Estimated by a model fitted to DFT

P-31c Ti3O(0001) on I-42d SiO2(101) / ML-estimated r²SCAN+rVV10 (remark: this method failed a lab check: work of separation) / work of separation: 3.75 J/m²
thorium monoselenide (100)/bismuth selenide (0001) / ML-estimated r²SCAN+rVV10 (remark: this method failed a lab check: work of separation) / work of separation: 1.22 J/m²
iridium(111)/SrZn₂P₂(0001) / ML-estimated r²SCAN+rVV10 (remark: this method failed a lab check: work of separation) / work of separation: 2.47 J/m²
copper indium sulfide (110)/SrN₂O₆(110) / ML-estimated r²SCAN+rVV10 / work of separation: 0.34 J/m²
LaMg(110)/zinc silicon arsenide (110) / ML-estimated r²SCAN+rVV10 (remark: this method failed a lab check: work of separation) / work of separation: 2.15 J/m²
Cu₂HgSiTe₄(110)/lanthanum yttrium oxide (001) / ML-estimated r²SCAN+rVV10 / work of separation: 0.92 J/m²
molybdenum mononitride (11-20)/calcium orthostannate (010) / ML-estimated r²SCAN+rVV10 (remark: this method failed a lab check: work of separation) / work of separation: 2.2 J/m²
Cu₂HgGeS₄(110)/potassium bromate (11-20) / ML-estimated r²SCAN+rVV10 / work of separation: 0.48 J/m²
R-3m NaInS2(10-14) on R-3m RbLaO2(10-14) / ML-estimated r²SCAN+rVV10 / work of separation: 0.89 J/m²
Rb₂PtC₂(11-20)/ditellurium pentoxide (001) / ML-estimated r²SCAN+rVV10 / work of separation: 1.36 J/m²
Pna21 ZnGeN2(010) on P21/c Bi2O3(010) / ML-estimated r²SCAN+rVV10 / work of separation: 1.06 J/m²
zirconium(10-11)/osmium(10-11) / ML-estimated r²SCAN+rVV10 / work of separation: 5.55 J/m²
lanthanum fluorosulfide (001)/orthorhombic barium titanate (010) / ML-estimated r²SCAN+rVV10 / work of separation: 1.39 J/m²
P42/mnm TaO2(100) on Pm-3m SrHg(100) / ML-estimated r²SCAN+rVV10 / work of separation: 1.73 J/m²
ZrW₂(111)/hexagonal boron nitride (0001) / ML-estimated r²SCAN+rVV10 (remark: this method failed a lab check: work of separation) / work of separation: 0.78 J/m²
sodium lutetium sulfide (0001)/silicon(111) / ML-estimated r²SCAN+rVV10 / work of separation: 0.59 J/m²
Pm-3m NbRh3(100) on P6/mmm YCu5(10-10) / ML-estimated r²SCAN+rVV10 / work of separation: 3.91 J/m²
YZn(110)/sodium tetrafluoroaluminate (010) / ML-estimated r²SCAN+rVV10 (remark: this method failed a lab check: work of separation) / work of separation: 0.7 J/m²
Pnma MoGe2(001) on Pm-3m ZrIr3(110) / ML-estimated r²SCAN+rVV10 / work of separation: 4.66 J/m²
LiGa(110)/sodium bromide (100) / ML-estimated r²SCAN+rVV10 (remark: this method failed a lab check: work of separation) / work of separation: 0.35 J/m²
HfW₂(110)/hafnium monosilicide (110) / ML-estimated r²SCAN+rVV10 / work of separation: 4.87 J/m²
scandium diboride (11-20)/nickel antimonide (10-10) / ML-estimated r²SCAN+rVV10 / work of separation: 2.05 J/m²
NbRh₃(100)/titanium monoboride (001) / ML-estimated r²SCAN+rVV10 / work of separation: 5.1 J/m²
Pm-3m HoTl(100) on R-3m CuGaO2(01-12) / ML-estimated r²SCAN+rVV10 (remark: this method failed a lab check: work of separation) / work of separation: 2.53 J/m²